# Surrogate-model predictions

| formula | method | remark | ΔV$_T$ [V] |
|---|---|---|---|
| SiO$_2$/HfO$_2$ (amorphous, oxide dipole layer with Nb/Th = 75/25) | ML-r2SCAN meta-GGA | a learned potential made the glass; this method failed a lab check; the HfO2 is largely crystalline | -0.201 |
| SiO$_2$/HfO$_2$ (amorphous, oxide dipole layer with Ge/Tb = 75/25) | ML-r2SCAN meta-GGA | a learned potential made the glass; this method failed a lab check; the HfO2 is largely crystalline | -0.134 |
| (Be,Lu)O$_x$-inserted amorphous SiO$_2$/HfO$_2$ at a cation dose of 10.9×10¹⁴ cm⁻² (50% Be, 50% Lu) | ML-r2SCAN meta-GGA | a learned potential made the glass; this method failed a lab check; the HfO2 is largely crystalline | -0.130 |
| SiO$_2$/HfO$_2$ (amorphous, oxide dipole layer with Pa/Ge = 75/25) | ML-r2SCAN meta-GGA | a learned potential made the glass; this method failed a lab check; the HfO2 is largely crystalline | -0.207 |